Machine-learning estimates, not calculations

| compound | method | remark | result |
|---|---|---|---|
| film of fcc Cu (111) on hexagonal Hf2S (10-10) | ML-estimated r2SCAN+rVV10 | - | work of separation (WoS) 2.46 J/m^2 |
| film of orthorhombic LaRh (010) on tetragonal TiAl3 (001) | ML-estimated r2SCAN+rVV10 | - | work of separation (WoS) 2.36 J/m^2 |
| film of CdI2-type PdTe2 (0001) on CrSi2-type TaGe2 (10-11) | ML-estimated r2SCAN+rVV10 | - | work of separation (WoS) 1.39 J/m^2 |
| film of face-centered cubic Pt (100) on oP10-CrB4 (101) | ML-estimated r2SCAN+rVV10 | - | work of separation (WoS) 4.65 J/m^2 |
| Al (001)/In2O3 (110) (bixbyite structure) interface | ML-estimated r2SCAN+rVV10 | this method failed a lab check: a work of adhesion's change between two substrates | interfacial cleavage energy 2.19 J/m^2 |
| film of orthorhombic NiGe (001) on trigonal GeO2 (10-11) | ML-estimated r2SCAN+rVV10 | this method failed a lab check: work of separation | work of separation (WoS) 1.54 J/m^2 |
| film of body-centered cubic W (111) on SiC (110) (F-43m) | ML-estimated r2SCAN+rVV10 | this method failed a lab check: work of separation | work of separation (WoS) 3.76 J/m^2 |
| F-43m CuCl(110) on Immm CsS(101) | ML-estimated r2SCAN+rVV10 | - | work of separation (WoS) 0.31 J/m^2 |
| Mg(0001) on LaPO4(001) (monazite structure) | ML-estimated r2SCAN+rVV10 | this method failed a lab check: a work of adhesion's change between two substrates | interfacial cleavage energy 0.65 J/m^2 |
| film of tetragonal WO3 (001) on rhombohedral BaSnF6 (10-10) | ML-estimated r2SCAN+rVV10 | - | work of separation (WoS) 0.33 J/m^2 |
| Cmcm ScGe(111) on Im-3m K(100) | ML-estimated r2SCAN+rVV10 | - | work of separation (WoS) 0.66 J/m^2 |
| film of tetragonal AlInAs2 (112) [zincblende (110)] on orthorhombic Sb2Se3 (100) | ML-estimated r2SCAN+rVV10 | - | work of separation (WoS) 0.39 J/m^2 |
| film of monoclinic Ir4Si5 (10-1) on orthorhombic SrCaSi (100) | ML-estimated r2SCAN+rVV10 | this method failed a lab check: work of separation | work of separation (WoS) 1.7 J/m^2 |
| film of A15 Nb3Au (110) on rhombohedral NdAlO3 (10-14) | ML-estimated r2SCAN+rVV10 | this method failed a lab check: work of separation | work of separation (WoS) 2.47 J/m^2 |
| film of hexagonal close-packed Os (0001) on MgCu2-type ZrW2 (111) | ML-estimated r2SCAN+rVV10 | - | work of separation (WoS) 6.32 J/m^2 |
| P-6m2 MoP(0001) on P6/mmm YSi2(10-10) | ML-estimated r2SCAN+rVV10 | - | work of separation (WoS) 4.46 J/m^2 |
| film of hexagonal Ta2AlC (0001) on trigonal La2O3 (01-11) | ML-estimated r2SCAN+rVV10 | this method failed a lab check: work of separation | work of separation (WoS) 1.8 J/m^2 |
| film of orthorhombic MoGe2 (001) on SiC (111)B (F-43m) | ML-estimated r2SCAN+rVV10 | this method failed a lab check: work of separation | work of separation (WoS) 3.23 J/m^2 |
| film of rhombohedral SrCN2 (01-12) on SiO2 (100) (P4_12_12) | ML-estimated r2SCAN+rVV10 | - | work of separation (WoS) 2.16 J/m^2 |
| Fd-3m YIr2(110) on I4/mmm Pt2Si(101) | ML-estimated r2SCAN+rVV10 | - | work of separation (WoS) 3.85 J/m^2 |
| film of cubic PbS (100) on orthorhombic Ba2In2O5 (100) | ML-estimated r2SCAN+rVV10 | - | work of separation (WoS) 0.97 J/m^2 |
| film of hexagonal Co (10-10) on orthorhombic InBr (010) | ML-estimated r2SCAN+rVV10 | this method failed a lab check: work of separation | work of separation (WoS) 1.05 J/m^2 |
| F-43m CdS(111)A on R-3m KHoS2(0001) | ML-estimated r2SCAN+rVV10 | - | work of separation (WoS) 0.42 J/m^2 |
| film of monoclinic BaBiO3 (111) on rhombohedral RbTbSe2 (10-14) | ML-estimated r2SCAN+rVV10 | - | work of separation (WoS) 0.89 J/m^2 |
| film of tetragonal Pt2Si (112) on hexagonal MoN (10-10) | ML-estimated r2SCAN+rVV10 | - | work of separation (WoS) 2.66 J/m^2 |
| film of bcc Cr (100) on orthorhombic Al4CO4 (010) | ML-estimated r2SCAN+rVV10 | this method failed a lab check: work of separation | work of separation (WoS) 1.06 J/m^2 |
| Sb (0001)/OsB2 (110) (ruthenium diboride structure) interface | ML-estimated r2SCAN+rVV10 | this method has passed no lab check, and failed one on pairs that react | interfacial cleavage energy 1.24 J/m^2 |
| film of tetragonal CuAl2 (110) on hexagonal MoP (0001) | ML-estimated r2SCAN+rVV10 | - | work of separation (WoS) 4.24 J/m^2 |
| Cu (111)/ScPO4 (100) (zircon structure) interface | ML-estimated r2SCAN+rVV10 | this method failed a lab check: a work of adhesion's change between two substrates | interfacial cleavage energy 0.66 J/m^2 |
| I4/mmm HfH2(101) on Fm-3m ZrC(100) | ML-estimated r2SCAN+rVV10 | - | work of separation (WoS) 2.1 J/m^2 |
| film of CsCl-type HoRh (110) on orthorhombic Sr2Nb2O7 (010) | ML-estimated r2SCAN+rVV10 | this method failed a lab check: work of separation | work of separation (WoS) 1.57 J/m^2 |
| Fm-3m Au(111) on Fd-3m MgAl2O4(111) | ML-estimated r2SCAN+rVV10 | this method failed a lab check: work of separation | work of separation (WoS) 1.56 J/m^2 |